Surrogate-model predictions for possibly hypothetical materials (not simulated directly).

With ML-r²SCAN+rVV10, we obtain for orthorhombic BaLaAuTe3 (space group Pnma) (remark: without LO-TO splitting) a highest zone-center phonon of 145 cm-1. Calculations on trigonal RbCdAgF7 (space group P3m1) with ML-r2SCAN meta-GGA yield an electron effective mass of 5.3 m_e. Calculations on a single Fe ↔ Nb site swap in monoclinic Fe2Nb4O13 (space group P21/c) (charge: 0) with ML-r²SCAN+U yield an energy to exchange two nearby atoms of 0.76 eV. With ML-r²SCAN+rVV10 with HSE06 band edges, we obtain for a hexagonal MoN(11-20)/cubic KBr(100) stack (remark: this method failed a lab check) an electron barrier of 1.37 eV. With an ML model of the study of a defect (r²SCAN, against HSE06's band edges), we obtain for a Cd_Ga center in monoclinic Ga3InN4 (space group Cm) (remark: further charges may be stable) a defect's formation energy in mid-gap, under the growth that favours it of 2.34 eV. Calculations on monoclinic RuOs3P8 (space group P2/m) with ML-r²SCAN and r²SCAN+rVV10 yield a static dielectric constant of 26.7. With ML-r²SCAN+rVV10 with HSE06 band edges, we obtain for a Br_Se center in triclinic Rb3GePSe7 (space group P-1) (remark: further charges may be stable) a transition level above valence band (0/-1) of 1.32 eV. With ML-r2SCAN meta-GGA, we obtain for a-CoZrP (atomic ratio Co:Zr:P = 80:13:7) (remark: a learned potential made the glass) a formation energy of -0.09 eV/atom. With ML-r²SCAN+rVV10 with HSE06 band edges, we obtain for a hexagonal MgB2(10-10)/hexagonal BN(0001) stack (remark: this method failed a lab check) an electron barrier of 2.67 eV. With ML-r²SCAN+U, we obtain for monoclinic nickel aluminate (space group Cm) an electron effective mass of 11.6 m_e. Calculations on monoclinic Ag2InAlO4 (space group C2/m) with ML-r2SCAN meta-GGA yield a predicted band gap of 1.21 eV. With ML-r2SCAN meta-GGA, we obtain for Th3Pt2Cu (space group P21/m) a formation energy of -0.88 eV/atom. With ML-r²SCAN and r²SCAN+rVV10, we obtain for monoclinic K2Ce2HfS6 (space group C2/m) an electronic permittivity of 4.69. Calculations on non-crystalline Ti21.4Zn8.8Ga4.2Ba3.8O61.8 with ML-r²SCAN+rVV10 (remark: a learned potential made the glass) yield a density of 4.58 g/cm³. With ML-DFT (PBEsol), we obtain for BaCa8Sc12Al2Ga4 (space group P1) a bulk modulus of 39.2 GPa. With ML-r²SCAN+rVV10, we obtain for trigonal La4SeS5 (space group P321) a shear modulus of 28.5 GPa. With ML-r2SCAN meta-GGA, we obtain for the YIr2/Cd2SeTe(110) metal-semiconductor junction an interface energy of 0.31 J/m². Calculations on hexagonal OsGe3Se2S6 (space group P-6m2) with ML-r²SCAN+rVV10 yield a hole mass of 1.33 m_e. Calculations on BaCa7In16O32 (space group P-43m) with ML-r²SCANh yield a predicted band gap of 3.36 eV. Calculations on Pt3Sn(111)/1L-WSe2 with ML-r²SCAN+rVV10 with HSE06 band edges (remark: this method failed a lab check) yield an electron barrier of 0.97 eV. With ML-r²SCAN+U, we obtain for trigonal Ni4Nb2O9 (space group P3c1) a predicted band gap of 2.91 eV. Calculations on the (20-21) facet of hexagonal Au2InSb (space group P-6m2) with ML-r2SCAN meta-GGA yield a surface energy of 0.62 J/m2. With ML-r2SCAN meta-GGA, we obtain for amorphous Sc86La14 oxynitride with 28% N (remark: a learned potential made the glass) a formation energy of -2.83 eV/atom. With ML-r2SCAN meta-GGA, we obtain for rhombohedral NdMn2In2Pt7 (space group R3m) a plasma frequency of 3.07 eV. Calculations on LuHf3Be4Ge4 (space group P-6m2) with ML-r2SCAN meta-GGA yield a resistivity at 300 K of 15.4 μΩ cm. Calculations on orthorhombic Li5SbS4Cl2 (space group Amm2) with ML-r2SCAN meta-GGA yield a formation energy of -1.34 eV/atom. Calculations on the (21-30) facet of hexagonal La3WO6Br3 (space group P63/m) with ML-r2SCAN meta-GGA yield a surface energy of 0.51 J/m2. Calculations on monoclinic Ag2Sc2SnS6 (space group C2/m) with ML-HSE06 with spin-orbit coupling yield a predicted band gap of 1.60 eV. With ML-r²SCAN+rVV10, we obtain for orthorhombic Li2HgSnSe4 (space group Pmn21) a predicted band gap of 1.36 eV. Calculations on Y3ReO7 (space group C2221) with ML-r2SCAN meta-GGA yield a hole mass of 2.98 m_e. With ML-r²SCAN+U, we obtain for orthorhombic FePtInO5 (space group Pbam) a predicted band gap of 1.46 eV. Calculations on the (10-1) facet of triclinic K2RbSr2PaTe6 (space group P-1) with ML-r²SCAN+rVV10 yield a surface energy of 0.34 J/m2.